Estimated by a model fitted to DFT

SiGe, ordered as zinc blende (the real alloy is random), nearest-neighbour pair of Li occupying one Si site and substitutional In on the Si site by estimated HSE06 => reaction energy gain for In_Si(-1) + Li_Si(-1) → In_Si–Li_Si(-2) -0.09 eV
4H-SiC, Ba_Si-Be_Si complex by surrogate HSE06 => binding energy (positive if they attract) (between neutral defects) 2.34 eV
low quartz (SiO2), Na on Si's site next to interstitial Cu by ML-HSE06 (remark: shallow levels aren't counted) => distance of the -1/-2 level below the conduction band 3.66 eV
β-Ga2O3, nearest-neighbor pair of a hydrogen atom at an interstitial site and titanium on the gallium site by ML-predicted HSE06 (remark: shallow levels aren't counted) => (+2/+1) level measured from the valence band maximum 3.12 eV
BN, 0 state of interstitially diffusing Pd, zinc-blende by surrogate HSE06 => migration barrier 0.95 eV
polar orthorhombic HfO2, single La atom replacing Hf with the F-on-O substitution as its nearest neighbour by ML-estimated HSE06 => binding energy of the -2 complex 0.48 eV
diamond cubic Si, first-neighbour pair formed by an extra Na atom between lattice sites and Pd at a site normally held by Si by surrogate HSE06 => equilibrium binding energy at mid-gap 0.29 eV
alpha-Al2O3, Ga_Al-Sn_Al complex by estimated HSE06 (remark: shallow levels aren't counted) => (-1/-3) level measured from the valence band maximum 7.68 eV
anatase TiO2, Si substituting for Ti paired with the O vacancy by ML-HSE06 => Fermi-level-dependent binding energy at the host's own trapped hole's level 0.14 eV
cubic Y2O3 (space group Ia-3), Mn on Y's site next to Te on O's site by ML-estimated HSE06 (remark: shallow levels aren't counted) => -1/-2 level, VBM-referenced 5.16 eV
zircon-type HfSiO4, Sc-on-Hf substitution immediately neighbouring substitutional Na on the Si site by estimated HSE06 => binding energy (positive if they attract) (Na_Si(+1) + Sc_Hf(0) → Na_Si–Sc_Hf(+1)) 1.13 eV
monoclinic ZrO<sub>2</sub> (space group #14), vanadium hopping between interstitial positions, q=+5 by ML-HSE06 => migration barrier 1.96 eV
GaN (space group P63mc), Te_i [+2], wurtzite by surrogate HSE06 => hopping barrier for long-range diffusion 1.34 eV
wurtzite AlN, B_Al substitutional defect and an extra Be atom between lattice sites side by side by estimated HSE06 => binding energy (positive if they attract) (B_Al(0) + Be_i(0) → B_Al–Be_i(0)) 1.2 eV
crystalline InGaZnO4, with Ga and Zn ordered in rows, 1NN complex of Nb at a site normally held by Zn with a single Mn interstitial by estimated HSE06 (remark: shallow levels aren't counted) => ε(+4/+3) − E_V 1.56 eV
zinc-blende ZnS, Ag at a site normally held by Zn paired with a single Hf atom replacing Zn at nearest-neighbour distance by ML-predicted HSE06 (remark: shallow levels aren't counted) => thermodynamic +1/0 level above the valence band 2.84 eV
AlAs, Zn(i)(0), zinc-blende by ML-predicted r2SCAN => migration barrier 0.87 eV
fluorite CaF2, one Y atom in place of a host Ca atom with the Cl_i defect as its nearest neighbour by surrogate HSE06 => binding energy (positive if they attract) (Y_Ca(-1) + Cl_i(-1) → Y_Ca–Cl_i(-2)) 0.15 eV
B1 MgO, complex of Zn substituting for Mg and a vacancy on the Mg sublattice at nearest-neighbour separation by ML-predicted HSE06 => binding energy with the Fermi level at the conduction band's bottom -0.04 eV
zinc-blende BAs, complex of a single Li interstitial and an extra Cu atom between lattice sites at nearest-neighbour separation by ML-estimated HSE06 => binding energy, neutral complex from neutral partners 1.17 eV
alpha-quartz GeO2 (space group P3121), 1NN complex of a single W atom replacing Ge with one W atom in place of a host Ge atom by estimated HSE06 => complex binding energy for total charge 0 0.64 eV
La2O3 (space group P-3m1), Te_O–V_O complex carrying total charge 0, hexagonal by ML-estimated r2SCAN => activation energy for migration 3.12 eV
Hf0.5Zr0.5O2 in hafnia's polar orthorhombic form, with Hf and Zr in alternate (001) planes, Y on Zr's site next to interstitial Cr by ML-estimated HSE06 (remark: shallow levels aren't counted) => charge transition level (+2/+1) below the conduction band minimum 3.3 eV
litharge-type SnO, one Mn atom in an interstitial position adjacent to Cu at a site normally held by Sn by surrogate HSE06 => binding energy of the complex formed via Cu_Sn(-1) + Mn_i(+2) → Cu_Sn–Mn_i(+1) 1.17 eV
wurtzite ZnO, Fe(i), q = +2 by ML-estimated HSE06 => migration barrier 0.9 eV
Y3Al5O12, +3 state of interstitial Ru, garnet by ML-estimated HSE06 => migration energy 1.34 eV
germanium, Al on Ge's site next to Pd on Ge's site by surrogate HSE06 (remark: shallow levels aren't counted) => ε(-1/-2) above the valence band maximum 0.75 eV
rhombohedral LaAlO3, complex of a phosphorus atom occupying a lanthanum site and a V_O vacancy by ML-estimated HSE06 (remark: shallow levels aren't counted) => transition level above valence band (+2/+1) 3.7 eV
zinc-blende GaAs (space group F-43m), Ga on As's site next to Ge on Ga's site by ML-estimated HSE06 => binding energy (positive if they attract) (Fermi level at the conduction band's bottom) 1.16 eV
tungstenite (WS2) (space group P63/mmc), Be at a site normally held by W and interstitial Cl on neighbouring sites by ML-HSE06 => equilibrium binding energy at mid-gap 2.16 eV
2H-WSe2 (space group P63/mmc), N_Se substitution beside fluorine substituting for selenium by ML-HSE06 => neutral complex dissociation energy 1.29 eV
c-In2O3, nearest-neighbor pair of a Na_i interstitial and substitutional F on the O sublattice by ML-predicted HSE06 => neutral complex dissociation energy -0.33 eV